SbPtZn3Sn2 (No. 194)
functional: ML-DFT-r2SCAN
ρλ product along the least favorable axis: 26.1 ×10⁻¹⁶ Ω m²

intermetallic HfTi2Ag2 (No. 65)
functional: ML-DFT-r2SCAN
ρλ product along the least favorable axis: 29.4 ×10⁻¹⁶ Ω m²

barium iridium silicide (Ba2Ir6Si3) (No. 189)
functional: ML-DFT-r2SCAN
ρλ product along the least favorable axis: 40.7 ×10⁻¹⁶ Ω m²

intermetallic ZrCa3Al2 (No. 81)
functional: ML-DFT-r2SCAN
ρλ product along the least favorable axis: 68 ×10⁻¹⁶ Ω m²